Surrogate-model predictions

amorphous SiO$_{2}$-doped ZnO (15 mol% SiO$_{2}$) | ML-r²SCAN+rVV10 (remark: a learned potential made the glass) | density ρ: 4.94 g/cm3
a-ZrO$_{2}$-GeO$_{2}$-Al$_{2}$O$_{3}$ (molar ratio 45.2:41.8:13) | ML-r²SCAN with HSE06's shift (remark: a learned potential made the glass; this method failed a lab check) | predicted Tauc gap: 5.21 eV
tetragonal lithium metathioborate [I-42d], B$_{S}$ | ML-hybrid DFT (HSE06) (remark: further charges may be stable) | (0/−) thermodynamic transition level above the valence band edge: 2.16 eV
Co3IrPd4 [P-3m1] | ML-DFT (r2SCAN) | shear modulus μ: 79 GPa
SbO2 [C2/c], (20-1) surface, from the bulk band edges | ML-DFT (r2SCAN) | IP: 6.35 eV
orthorhombic Np$_{3}$Sc$_{8}$Cu$_{3}$Sn$_{2}$S$_{21}$ [Pmc2$_{1}$] | ML-DFT (r2SCAN) | predicted energy gap: 0.75 eV
tetragonal CaLa$_{2}$Pt$_{4}$Ga$_{3}$ [P-4m2] | ML-DFT (r2SCAN) | electrical resistivity at 300 K: 73 micro-ohm cm
crystalline TaYN2 on amorphous HfO2 with 2 O/nm² between them | ML-DFT (r2SCAN) (remark: a learned potential made the glass) | unrelaxed work of separation: 3.56 J/m²
monoclinic SbAsC$_{2}$OF$_{8}$ [P2$_{1}$/m], As$_{F}$ | ML-r²SCAN+rVV10 with HSE06 band edges (remark: further charges may be stable) | (+/0) thermodynamic transition level above the valence band edge: 2.31 eV
orthorhombic BaRu$_{3}$O$_{6}$ [Cmcm], barium vacancy diffusion, ion charge: 2, path: the easiest | ML-r²SCAN+U on a learned potential's paths | diffusion barrier: 1.39 eV
a-Sn$_{46}$S$_{36}$Se$_{18}$ | ML-r²SCAN with HSE06's shift (remark: a learned potential made the glass; this method failed a lab check) | predicted Tauc gap: 1.02 eV
hexagonal VTaO$_{2}$ [P6$_{3}$mc] | ML-r²SCAN+U (remark: without LO-TO splitting) | maximum zone-center phonon frequency (no LO-TO splitting): 635 cm⁻¹
a-Te$_{72}$Ti$_{28}$ | ML-r²SCAN with HSE06's shift (remark: a learned potential made the glass; this method failed a lab check) | predicted Tauc gap: 1.03 eV
Al$_{2}$O$_{3}$/crystalline Pt$_{3}$AlC$_{4}$ interface | ML-DFT (r2SCAN) (remark: a learned potential made the glass) | unrelaxed work of separation: 1.84 J/m²
AlP(001)/YSb interface | ML-DFT (r2SCAN) | interface energy E$_{int}$: 0.63 J/m²
hexagonal Ni$_{3}$Ru [P6$_{3}$22] | ML-DFT (r2SCAN) (remark: without LO-TO splitting) | maximum zone-center phonon frequency (no LO-TO splitting): 280 cm⁻¹
orthorhombic HfOs [Cmcm], (Os_Hf + Hf_Os) defect complex, charge: 0 | ML-DFT (r2SCAN) | E$_{f}$ (close antisite pair): 4.10 eV
Li2ZnSiS4 [I-4], (102) surface | ML-r²SCAN+rVV10 | surface energy γ: 0.68 J/m²
AlCoCsSe3 [Cmcm] | ML-r²SCAN+rVV10 (remark: without LO-TO splitting) | maximum zone-center phonon frequency (no LO-TO splitting): 387 cm⁻¹
monolayer MoSSe (S side down)/HfTe$_{2}$ interface | ML-r²SCAN+rVV10 with HSE06 band edges (remark: this method failed a lab check) | n-type Schottky barrier height: 0.50 eV
rhombohedral Zn$_{3}$ScN$_{3}$ [R3m] | ML-DFT (r2SCAN) | formation energy: -0.60 eV per atom
V8SiSn2C [C2/m], (31-2) surface | ML-DFT (r2SCAN) | surface energy γ: 2.06 J/m²
KLi2VS4 [Ama2] | ML-DD-RSH-CAM with spin-orbit coupling | predicted energy gap: 3.64 eV
monoclinic BaCaTiO$_{4}$ [P2$_{1}$/m] | ML-DFT (r2SCAN) | ε$_{s}$: 12.8